Properties predicted by machine learning for real and hypothetical materials (not simulated directly):

formula, theory, remark, W_sep [J/m^2]
bilayer ZnI2 (group 166), ML-r2SCAN+rVV10, this method failed a lab check, 0.189
bilayer Mg(OH)2, ML-r2SCAN+rVV10, this method failed a lab check, 0.553
bilayer TiSiTe, ML-r2SCAN+rVV10, this method failed a lab check, 0.459
bilayer SrBi2(H2O)2, ML-r2SCAN+rVV10, this method failed a lab check, 0.400
bilayer LuOCl, ML-r2SCAN+rVV10, this method failed a lab check, 0.295
bilayer Pb3Se4, ML-r2SCAN+rVV10, this method failed a lab check, 0.353
bilayer CdAsHf3, ML-r2SCAN+rVV10, this method failed a lab check, 0.417
bilayer KI2S4F7, ML-r2SCAN+rVV10, this method failed a lab check, 0.235
bilayer TiSe2, ML-r2SCAN+rVV10, this method failed a lab check, 0.329
bilayer Hf3Te2, ML-r2SCAN+rVV10, this method failed a lab check, 0.459
bilayer Cd2Tl2Se5, ML-r2SCAN+rVV10, this method failed a lab check, 0.345
bilayer CrO3, ML-r2SCAN+rVV10, this method failed a lab check, 0.283
bilayer Co2SbSe2, ML-r2SCAN+rVV10, this method failed a lab check, 0.539
bilayer ZrI2, ML-r2SCAN+rVV10, this method failed a lab check, 0.250
bilayer SnCPH3O3, ML-r2SCAN+rVV10, this method failed a lab check, 0.205
bilayer TaRhSe4, ML-r2SCAN+rVV10, this method failed a lab check, 0.341